Estimates from a network trained on simulations for real and hypothetical materials

C₄H₇ONTcF (P1̄) by ML-r2SCAN+rVV10 -> conduction-band effective mass 13.5 m_e
CH₈BeF₄NaSrO (P2₁/c) by ML-r2SCAN+rVV10 -> conduction-band effective mass 0.65 m_e